strontium aluminum technetium oxide (Sr₅Al₂Tc₂O₁₂) (Pm-3m, no. 221) was studied in ML-r²SCAN, where its predicted band-gap energy equals 1.47 eV. Within ML-r²SCAN, CGeN₃Zr₉ (Cmcm, no. 63) is found to have a bulk resistivity at room temperature of 68 μΩ cm. Within ML-r²SCAN, AlAsGe₂ (R3m, no. 160) (temperature: 300) is found to have an average lattice thermal conductivity κL at 300 K without isotope scattering (Boltzmann transport equation, r2SCAN) of 50 W m-1 K-1. Within ML-r2SCAN+rVV10, a-Se-Sb-Ge (19 at.% Sb and 17 at.% Ge, balance Se) (remark: a learned potential made the glass) is found to have a ΔEf of -0.19 eV per atom.